Estimates for ideal, clean interfaces

Crystal & Functional & Remark & Work of separation W$_{sep}$ [J m-2] \\
\hline
F-43m BAs(111)B on F-43m BeS(111)A & ML-predicted r2SCAN+rVV10 & - & 2.7 \\
hexagonal TaSi$_{2}$(10$\bar{1}$1) on a rhombohedral GaF$_{3}$(01$\bar{1}$2) substrate & ML-predicted r2SCAN+rVV10 & this method failed a lab check: work of separation & 0.9 \\
Al$_{3}$Sc(111)/rock salt-type NbC(001) & ML-predicted r2SCAN+rVV10 & this method has passed no lab check, and failed one on pairs that react & 2.1 \\
cubic NbRh$_{3}$(100) on an orthorhombic ZrO$_{2}$(100) substrate & ML-predicted r2SCAN+rVV10 & this method failed a lab check: work of separation & 2.3 \\
P4/mmm CuAu(101) on P-421c Pd4Se(100) & ML-predicted r2SCAN+rVV10 & - & 3 \\
rhombohedral Ni$_{3}$S$_{2}$(10$\bar{1}$1) on a cubic RuTe$_{2}$(100) substrate & ML-predicted r2SCAN+rVV10 & this method failed a lab check: work of separation & 0.8 \\
hexagonal Co(10$\bar{1}$0) on an orthorhombic Ta$_{3}$N$_{5}$(001) substrate & ML-predicted r2SCAN+rVV10 & this method failed a lab check: work of separation & 2.4 \\
tetragonal IrO$_{2}$(100) on a rhombohedral Ba$_{3}$W$_{2}$O$_{9}$(01$\bar{1}$2) substrate & ML-predicted r2SCAN+rVV10 & this method failed a lab check: work of separation & 0.9 \\
cubic YSe(100) on a cubic CuAu$_{3}$(110) substrate & ML-predicted r2SCAN+rVV10 & - & 2.1 \\
cubic VTc(110) on a cubic AlAs(110) substrate & ML-predicted r2SCAN+rVV10 & this method failed a lab check: work of separation & 2.6 \\
Cmcm NbB(001) on Im-3m Ta(100) & ML-predicted r2SCAN+rVV10 & - & 4.8 \\
trigonal CaI$_{2}$(0001) on an orthorhombic BeSiN$_{2}$(010) substrate & ML-predicted r2SCAN+rVV10 & - & 0.3 \\
Fm-3m Ir(110) on I-4 Zr3Te(110) & ML-predicted r2SCAN+rVV10 & - & 6.7 \\
tetragonal In(101) on a cubic Au(110) substrate & ML-predicted r2SCAN+rVV10 & - & 2.1 \\
trigonal Ta$_{2}$N(0001) on a rhombohedral AgScO$_{2}$(0001) substrate & ML-predicted r2SCAN+rVV10 & this method failed a lab check: work of separation & 2.6 \\
I4/m Hf5Te4(110) on I4/mmm TaNi2(001) & ML-predicted r2SCAN+rVV10 & - & 2.3 \\
monoclinic Gd$_{3}$BiO$_{3}$(100) on a tetragonal AlInP$_{2}$(001) [zincblende (100)] substrate & ML-predicted r2SCAN+rVV10 & - & 1 \\
cubic SrPd$_{2}$(100) on an orthorhombic Li$_{2}$PdO$_{2}$(001) substrate & ML-predicted r2SCAN+rVV10 & this method failed a lab check: work of separation & 1.1 \\
cubic Rh(111) on a cubic Rb$_{2}$O(110) substrate & ML-predicted r2SCAN+rVV10 & this method failed a lab check: work of separation & 1.1 \\
trigonal HfTe$_{2}$(0001) on a rhombohedral PtTe(0001) substrate & ML-predicted r2SCAN+rVV10 & - & 0.4 \\
Fd-3m Bi2Ir2O7(100) on Im-3m W(100) & ML-predicted r2SCAN+rVV10 & - & 4.6 \\
tetragonal TaAs(001) on an orthorhombic Sr$_{3}$SiO(100) substrate & ML-predicted r2SCAN+rVV10 & this method failed a lab check: work of separation & 1.5 \\
monoclinic PbTi$_{3}$O$_{7}$(101) on a GaSe(0001) [P$\bar{6}$m2] substrate & ML-predicted r2SCAN+rVV10 & - & 0.2 \\
cubic NdTe(100) on a cubic Bi$_{12}$SiO$_{20}$(100) substrate & ML-predicted r2SCAN+rVV10 & this method failed a lab check: work of separation & 1.5 \\
monoclinic NbSe$_{3}$(10$\bar{1}$) on a cubic Mo(110) substrate & ML-predicted r2SCAN+rVV10 & - & 1.8 \\
trigonal Ta$_{2}$C(0001) on a cubic NbC(100) substrate & ML-predicted r2SCAN+rVV10 & - & 4.3 \\
tetragonal ZrSiS(001) on a trigonal BaMg$_{2}$Bi$_{2}$(0001) substrate & ML-predicted r2SCAN+rVV10 & this method failed a lab check: work of separation & 0.5 \\
tetragonal ZnAl$_{2}$Se$_{4}$(100) on a rhombohedral La$_{4}$Ti$_{3}$O$_{12}$(10$\bar{1}$4) substrate & ML-predicted r2SCAN+rVV10 & - & 0.9 \\
hexagonal Mg(0001) on a hexagonal ZrNi$_{3}$(0001) substrate & ML-predicted r2SCAN+rVV10 & - & 2.7 \\
hexagonal Ti$_{3}$SiC$_{2}$(0001) on a cubic LaSb(100) substrate & ML-predicted r2SCAN+rVV10 & - & 2.3 \\
cubic YAg(100) on an orthorhombic ZrO$_{2}$(100) substrate & ML-predicted r2SCAN+rVV10 & this method failed a lab check: work of separation & 3 \\
AgMg(110)/X1 oxyorthosilicate-type La$_{2}$SiO$_{5}$(100) & ML-predicted r2SCAN+rVV10 & this method failed a lab check: a work of adhesion's change between two substrates & 1 \\